## In0.1875Al0.4375Ga0.375As0.8125P0.1875/AlP heterojunction, strained to GaAs (001)
ML-HSE06+SOC results
remark: this method failed a lab check
electron barrier from the first layer into the second: -0.62 eV